Predictions of a model fitted to DFT for materials that may not exist (not first-principles results).

InAs₀.₅P₀.₅/Hg₀.₅Zn₀.₅Te heterojunction, coherently strained to (001)-oriented In₀.₈₁₂₅Ga₀.₁₈₇₅As | ML-HSE06 + spin-orbit coupling (remark: this method failed a lab check) | valence-band edge of InAs₀.₅P₀.₅ above that of Hg₀.₅Zn₀.₅Te: -0.58 eV
Ti₀.₇₅Si₀.₀₈La₀.₀₉Ga₀.₀₈Ox glass | ML-r²SCAN+rVV10 (remark: a learned potential made the glass) | elastic modulus: 112 GPa
rubidium indium sulfide RbIn₃S₅ (P4̄3n) | ML-G0W0 with spin-orbit coupling | predicted E_gap: 2.86 eV
copper magnesium tin selenide Cu₂MgSnSe₄ (P4̄2m), at 300 K | ML-r²SCAN | lattice thermal conductivity κ_l in the absence of isotopic disorder: 5.3 W m-1 K-1
Sr2ZrO4 (I4/mmm), Sr on Zr's site, in the growth that favours it most | ML-r²SCAN with HSE06 band edges (remark: further charges may be stable) | formation energy with the Fermi level at midgap: 1.67 eV
Mo₂B/Ge(111) contact | ML-r²SCAN with HSE06 band edges (remark: this method failed a lab check) | Φ_Bn: 0.58 eV
NbBi2Sb (Cm) | ML-r²SCAN+rVV10 | predicted E_gap: 0.00 eV
iridium scandium silicide Ir₂ScSi (Pnma) | ML-r²SCAN | heat of formation: -1.01 eV atom⁻¹
TaNbWMo (F-43m), (110) surface | ML-r²SCAN | surface energy σ: 2.90 J/m^2
KTa₀.₅Nb₀.₅O₃/YGaO₃ heterojunction, coherently strained to (001)-oriented LaAl₀.₅Ga₀.₅O₃ | an ML model of a dielectric-dependent hybrid + spin-orbit coupling (remark: this method failed a lab check) | valence-band edge of KTa₀.₅Nb₀.₅O₃ above that of YGaO₃: 0.17 eV
MoN on ZnSe(001) | ML-r²SCAN | interfacial energy per unit area (γ_int): -2.19 J/m^2
barium scandium phosphide Ba₃Sc₂P₄ (Pnnm), phosphorus monovacancy | ML-r²SCAN with HSE06 band edges (remark: further charges may be stable) | ε(0/+1) − E_v: 1.49 eV
SrTiO₃/AgNbO₃ heterojunction, coherently strained to (001)-oriented AgNbO₃ | an ML model of a dielectric-dependent hybrid + spin-orbit coupling (remark: this method failed a lab check) | conduction-band edge of AgNbO₃ above that of SrTiO₃: -0.65 eV
Sr3Y2Si3 (P21) | ML-r²SCAN | incompressibility: 41.6 GPa
TiRh3Ir8 (P-3m1) | ML-r²SCAN | heat of formation: -0.25 eV atom⁻¹
BeZnSi2P4 (I-4) | ML-r²SCANh | total (electronic + ionic) dielectric constant: 10.1